Estimates, from a fitted model

For each compound: ML-estimated a-axis lattice constant [angstroms]; ML-estimated Debye temperature [K]; ML-estimated elastic modulus E [gigapascals]; ML-estimated bulk modulus [GPa]; ML-estimated formation enthalpy [eV/atom]
KMo₀.₉₆Rh₀.₀₄F₆ [P4̄c2] 7.39 200 17.5 12 -2.7
NaCaFeH6 [P-31c] 6.55 510 76 42 -0.37
Nb₀.₄₁V₀.₅₉ [Im3̄m] 3.544 310 102 160 -0.05
O0.95Pd0.05 [Im-3m] 7.63 250 24.1 12 0.05
Mn0.8Ba0.2TiO3 [R-3] 5.939 560 210 170 -3.0
Sr2V2Sb2OF2 [I4/mmm] 4.098 250 93 66 -2.2
NiMnO₂ [R3̄m] 3.679 530 181 160 -1.7
BNi4Zr5 [P42/m] 7.92 320 143 140 -0.54
In₁.₈₀₃₂Sb₀.₁₅₆₈Ni₃.₁Se₁.₁₈S₀.₇₂ [R3̄m] 5.831 250 96 90 -0.42
Ba2FeRe0.94W0.06O6 [Fm-3m] 7.89 360 156 160 -2.4
Rb₂Ni₁₂P₇ [P6̄] 9.94 350 147 130 -0.56
Nb₃Au₀.₄Pt₀.₆ [Pm3̄n] 5.352 300 238 220 -0.28
Pr2Mn17C1.062Pd0.708 [R-3m] 7.86 360 151 100 -0.12
SiW2 [I4/mmm] 7.40 400 351 290 -0.15
MoV2Sn [Pm-3n] 6.048 390 207 180 -0.15
MgZnCeO3F [P-6] 4.151 450 153 120 -3.2